Machine-learned estimates follow: all values approximate what the named method would give, and none is a calculation or measurement. Some random noise has been added.

Entry for one Fe atom in an interstitial position sitting between the PdGe film and the Si(111) surface (remark: an idealized interface): estimated r2SCAN best-site segregation energy = about -1.9 eV.
As for one Ge atom in place of a host Si atom at the Si(111) face beneath a layer of Ti3Ga (remark: an idealized interface), the bulk-to-interface segregation energy with estimated r2SCAN comes out at -0.36 eV.
The dopant segregation energy (positive if the dopant prefers the semiconductor interior to every interface site) for substitutional Zn on the Si site at an interface site in the amorphous In0.9P0.1O1.6/Si(001) stack (remark: an idealized interface; a learned potential made the glass), according to estimated r2SCAN, is -0.4 eV.
Checked the estimated r2SCAN segregation energy (minimum dopant energy over interface sites minus its energy within the semiconductor) for the Sc3Si5 (AlB2 type with ordered vacancies)/SiGe(110) heterointerface hosting one vanadium atom in an interstitial position (remark: an idealized interface) and got -2.0 eV.
The estimated r2SCAN value of the segregation energy (best interface site versus semiconductor bulk, negative values favour pile-up) for substitutional In on the Si site at the interface that SiGe(110) forms with TiSi2 (C54) (remark: an idealized interface) is about -0.7 eV.
We report the estimated r2SCAN solute segregation energy (energy with the dopant at its preferred interface site less that with it in the semiconductor) for an interstitial Pd atom at the boundary between Ge(110) and a film of MoSi2 (remark: an idealized interface) as -1.4 eV.
Estimated r2SCAN segregation energy per dopant atom for interstitial Zr at an interface site in the amorphous Al0.6Si0.4O1.7/Si(001) stack (remark: an idealized interface; a learned potential made the glass): -0.5 eV.
Density functional theory with estimated r2SCAN puts the dopant segregation energy (positive if the dopant prefers the semiconductor interior to every interface site) for one O atom in an interstitial position at the interface between V3Si and Si(110) (remark: an idealized interface) at 0.4 eV.
Based on estimated r2SCAN, the interfacial segregation energy for the Au interstitial in the interfacial region of TiGe2/Si(111) (remark: an idealized interface) is estimated at -1.67 eV.
Method: estimated r2SCAN; property: segregation energy (minimum dopant energy over interface sites minus its energy within the semiconductor); structure: the W_i defect in the interfacial region of Er5Si3/SiGe(001) (remark: an idealized interface); value: about -3.0 eV.
With the estimated r2SCAN functional, the segregation energy (best interface site versus semiconductor bulk, negative values favour pile-up) for Zn at an interstitial site located at the Ge(110)/GdSi boundary (remark: an idealized interface) works out to -2.1 eV.
Estimated r2SCAN predicts the best-site segregation energy for Na at an interstitial site where Yb3Si5 meets SiGe(001) (remark: an idealized interface) to be about 0.3 eV.
